# Approximate values from a learned model for real and hypothetical materials (not calculations)

Pm-3n V3Ge(111) on Pnnm CaCl2(110) / ML-r²SCAN+rVV10 with HSE06 band edges (remark: this method failed a lab check) / hole barrier 4.76 eV
ThGe(100)/Bi₁₂GeO₂₀(100) contact / ML-r²SCAN+rVV10 with HSE06 band edges (remark: this method failed a lab check) / hole barrier 2.72 eV